# Approximate values from a learned model

Zr6CrSn2 (P-62m) by ML-r2SCAN → predicted bandgap energy 0.00 eV
Fe5Co9NiSc5 (P2_1) by ML-r2SCAN → predicted bandgap energy 0.00 eV